Estimates for ideal, clean interfaces

Zr(0001) on a BaMoO3(110) substrate by surrogate r²SCAN+rVV10 => work of separation W_sep 3.08 J/m²
F-43m InAs(110) on R-3m RbErO2(10-14) by surrogate r²SCAN+rVV10 => work of separation W_sep 0.5 J/m²
NiAl(110) in contact with Sr-terminated orthorhombic perovskite-type SrHfO3(101) by surrogate r²SCAN+rVV10 (remark: this method failed a lab check: a work of adhesion's change between two substrates) => work of separation W_sep 1.31 J/m²
CoSi2(111) on a Ba3SnO(100) substrate by surrogate r²SCAN+rVV10 => work of separation W_sep 1.88 J/m²
HfSiO4(101) on a PtO2(100) substrate by surrogate r²SCAN+rVV10 => work of separation W_sep 1.72 J/m²
Cmc21 Bi2GeO5(100) on R-3c LaAlO3(01-12) by surrogate r²SCAN+rVV10 => work of separation W_sep 1.92 J/m²
Nb5Si3(110) on a GeSe(100) substrate by surrogate r²SCAN+rVV10 (remark: this method failed a lab check: work of separation) => work of separation W_sep 2.57 J/m²
ScPd3(100) on a Ti3AlN(100) substrate by surrogate r²SCAN+rVV10 => work of separation W_sep 4.65 J/m²
TaSi2(10-10) on a ScAl3(110) substrate by surrogate r²SCAN+rVV10 => work of separation W_sep 2.68 J/m²
Ce(001) in contact with calcite-type CaCO3(10−14) by surrogate r²SCAN+rVV10 (remark: this method failed a lab check: a work of adhesion's change between two substrates) => work of separation W_sep 0.81 J/m²
ThP(100) on an Ag3PO4(100) substrate by surrogate r²SCAN+rVV10 (remark: this method failed a lab check: work of separation) => work of separation W_sep 2.35 J/m²
AlN(0001)B on a cubic ZrO2(111) substrate by surrogate r²SCAN+rVV10 => work of separation W_sep 3.1 J/m²